Be2FeMo2 (P4/mbm, No. 127) was studied in ML-DFT-r2SCAN, where its interband ε2 (3 eV) equals 21.2.